Estimates, from a fitted model

ML-estimated θ_D [K]
AgSe2 (Pa-3) = 187
TaReGe = 303
Al6Cd4K (P-6m2) = 287
Cr5Ge3 = 444
Fe2PdScZr2 = 301
Ni2Te2Tl = 162
Au0.9Pt0.1 (Fm-3m) = 167
LaMn4P12 = 640
GaInMn2Rh4 = 307
Au2P2Pd = 197
LaFePO0.9F0.1 = 360
B2EuRh2 = 318
B2BaSe4 = 199
CuSe6Sr2Te = 200
Ir0.58Rh0.36Se1.4S0.6 = 262
FeTaTiYZr = 261
V6Ge6Se (P6/mmm) = 498
B2CTi2Y = 668
NiSiZn = 419
Cu2KS2 = 261
Sr2Cu0.98Zn0.02O3 = 441
Cu5Ni8 = 412
AlP0.914As0.086 = 515
Nb20.4Ru5.586Fe0.114Ge3.9 = 407